Task: estimate the ML model of a learned potential result for a-Ge₀.₂₉As₀.₂Se₀.₂₃S₀.₂₈.
Answer: density 3.77 g/cc

Task: estimate the ML-r2SCAN result for cubic Hf₆Th₃Ga₃Ni₉Bi₇ [I-43d].
Answer: conduction-band effective mass 0.77 mₑ

Task: estimate the ML-r²SCAN+D4 result for orthorhombic LaZnInS₃ [Pnma].
Answer: E_f -1.40 eV per atom

Q: What does ML-r2SCAN give for the (121) surface of orthorhombic Sc₃Mg₄Ir₄ [Immm]?
A: The workfunction is 3.79 eV.

Task: estimate the ML-r2SCAN result for amorphous SiO2/HfO2 with an oxide layer of 75% Zr and 25% Po (remark: a learned potential made the glass; this method failed a lab check; the HfO2 is largely crystalline).
Answer: Vt shift -0.532 V

Q: What does ML-HSEsol give for triclinic Y₇MoGe₈O₂₈ [P1]?
A: The estimated band-gap energy is 3.05 eV.

Q: What does ML-r2SCAN give for monoclinic Pt₅Cd₂TiHf₇ [C2/c]?
A: The shear modulus G is 53 GPa.

Task: estimate the ML-r²SCAN with HSE06 band edges result for a Nb₅Si₃ contact to BAs(001) (remark: this method failed a lab check).
Answer: Schottky barrier height for electrons 1.23 eV

Q: What does ML-r²SCAN+rVV10 give for a trigonal HfTe₂(0001)/cubic ZnGa₂O₄(100) stack, fit 2 (remark: this method failed a lab check)?
A: The work of separation W_sep is 0.48 J m⁻².

Task: estimate the ML-r²SCAN+rVV10 result for tetragonal Cu₂Sn₂O₅ [P4/mmm].
Answer: E_f -1.16 eV per atom

Task: estimate the ML-r²SCAN+rVV10 result for P-3m1 Ag2BaS2(0001) on Cmcm AgCuS(010) (remark: this method failed a lab check).
Answer: work of separation W_sep 0.58 J m⁻²

Q: What does ML-r2SCAN give for hexagonal Zr₃Sc₁₂Co₄Ni₂C₃ [P6₃mc]?
A: The plasma frequency ωp is 1.19 eV.

Q: What does ML-r2SCAN give for the (331) surface of Ti3Mn [Fm-3m]?
A: The workfunction is 3.82 eV.

Task: estimate the ML-r2SCAN result for V12ReOs3 [P2/m].
Answer: estimated band-gap energy 0.00 eV

Task: estimate the ML-r²SCAN+U result for the (100) surface of monoclinic KCrV₂O₇ [P2/c].
Answer: VBM depth below vacuum 4.23 eV

Q: What does ML-DD-RSH-CAM give for hydrogen at an interstitial site in orthorhombic Gd₂Mo₃O₁₂ [Pba2] (remark: further charges may be stable)?
A: The trap level Et − Ev (0/-1) is 6.37 eV.

Task: estimate the ML-DD-RSH-CAM result for Mg on Hf's site in Ba2Hf3O8 [C2/m] (remark: further charges may be stable).
Answer: trap level Et − Ev (+1/0) 2.03 eV

Task: estimate the ML-r²SCAN+rVV10 result for monoclinic Mg₂SnGeP₄ [Pc] (remark: without LO-TO splitting).
Answer: highest phonon wavenumber at q = 0 (without LO–TO splitting) 391 1/cm

Task: estimate the ML-r²SCAN+rVV10 result for I4/mmm Ba2ZnN2(110) on R-3c Ni3C(01-12) (remark: this method failed a lab check).
Answer: work of separation W_sep 2.34 J m⁻²

Q: What does ML-r²SCAN+rVV10 give for the Ag(001)/anti-CdI2-structured Nb₂C(01−12) interface (remark: this method failed a lab check)?
A: The work of separation W_sep is 2.54 J m⁻².

Task: estimate the ML-r2SCAN result for the (110) surface of tetragonal TiPd₅Ge [P4/mmm].
Answer: workfunction 4.52 eV

Q: What does ML-r²SCAN+rVV10 give for Zr16H34Cu2N8O2PtS4 [P-1]?
A: The conduction-band effective mass is 2.04 mₑ.

Q: What does ML-r2SCAN give for amorphous silicon tantalum oxynitride (Ta/(Si+Ta) = 0.17, N/(N+O) = 0.24) (remark: a learned potential made the glass)?
A: The form. energy is -2.37 eV per atom.

Task: estimate the ML-r²SCAN+rVV10 result for amorphous Si49Zr27Al24 oxynitride with 24% N (remark: a learned potential made the glass).
Answer: density 3.54 g/cc